Rough figures, taken from calculations and perturbed at random.

The approximate r2SCAN+rVV10 with HSE06 band edges number for the E_c(ZnCN2) - E_c(LaVO4) of the I-42d ZnCN2(110)/P2_1/c LaVO4(011) heterojunction is 0.7 eV.
The approximate r2SCAN+rVV10 with HSE06 band edges functional places the E_c(Sc2O3) - E_c(CaO) for the Ia-3 Sc2O3(100)/Fm-3m CaO(100) heterojunction at -0.2 eV.
Going by approximate r2SCAN+rVV10 with HSE06 band edges, the E_c(Cs2PbCl6) - E_c(Bi2Se3) for the Fm-3m Cs2PbCl6(111)/R-3m Bi2Se3(0001) heterojunction should be about 0.6 eV.
Based on approximate r2SCAN+rVV10 with HSE06 band edges, the E_c(InAs) - E_c(BaO2) for the F-43m InAs(100)/I4/mmm BaO2(001) heterojunction is estimated at about -1.42 eV.
At the approximate r2SCAN+rVV10 with HSE06 band edges level, the E_c(BN) - E_c(BaZnO2) for the P6_3/mmc BN(0001)/P3_121 BaZnO2(10-10) heterojunction is about 1.7 eV.
In this work, the E_c(Cu2ZnSnS4) - E_c(Y2MoO6) for the I-4 Cu2ZnSnS4(100)/C2/c Y2MoO6(100) heterojunction at the approximate r2SCAN+rVV10 with HSE06 band edges level is about 0.7 eV.
For reference, the approximate r2SCAN+rVV10 with HSE06 band edges E_c(Sc2O3) - E_c(Rb2PtS2) for the Ia-3 Sc2O3(100)/Immm Rb2PtS2(001) heterojunction is 2.23 eV.
The predicted E_c(RbNdS2) - E_c(AlSb) for R-3m RbNdS2(10-14) on F-43m AlSb(110) (remark: 4f levels left out), using approximate r2SCAN+rVV10 with HSE06 band edges, is about -0.04 eV.
According to approximate r2SCAN+rVV10 with HSE06 band edges, the E_c(PbSe) - E_c(La2TiO5) for the Fm-3m PbSe(110)/Pnma La2TiO5(001) heterojunction equals about -1.69 eV.
For a system consisting of the P6_322 CaTa4O11(10-12)/I4/m Ba2CaWO6(112) heterojunction, the approximate r2SCAN+rVV10 with HSE06 band edges E_c(CaTa4O11) - E_c(Ba2CaWO6) is about 1.0 eV.
For the Fm-3m RbH(100)/R-3m LaCuO2(01-12) heterojunction, approximate r2SCAN+rVV10 with HSE06 band edges gives the E_c(RbH) - E_c(LaCuO2) as about 0.45 eV.
At the approximate r2SCAN+rVV10 with HSE06 band edges level, the E_c(SnO2) - E_c(ScAlN2) for P42/mnm SnO2(100) on Pmc21 ScAlN2(010) [wurtzite (10-10)] is -2.64 eV.
For reference, the approximate r2SCAN+rVV10 with HSE06 band edges E_c(InGaN2) - E_c(CuAlS2) for Pmc21 InGaN2(100) [wurtzite (11-20)] on I-42d CuAlS2(101) is -0.90 eV.
Turning to the P-4m2 AlGaAs2(100) [zincblende (110)]/Fm-3m HoN(100) heterojunction (remark: 4f levels left out), the approximate r2SCAN+rVV10 with HSE06 band edges E_c(AlGaAs2) - E_c(HoN) amounts to 1.14 eV.
The value we adopt for the approximate r2SCAN+rVV10 with HSE06 band edges E_c(AlInN2) - E_c(MgB9N) of the Pmc2_1 AlInN2(010) [wurtzite (10-10)]/R-3m MgB9N(0001) heterojunction is about -0.80 eV.
Approximate r2SCAN+rVV10 with HSE06 band edges | the Cmc2_1 BaMgF4(010)/P4/nmm BaHfN2(001) heterojunction | E_c(BaMgF4) - E_c(BaHfN2) | about 1.3 eV
For reference, the approximate r2SCAN+rVV10 with HSE06 band edges E_c(Dy2O3) - E_c(CsGeI3) for the Ia-3 Dy2O3(110)/R3m CsGeI3(11-20) heterojunction (remark: 4f levels left out) is about 2.21 eV.
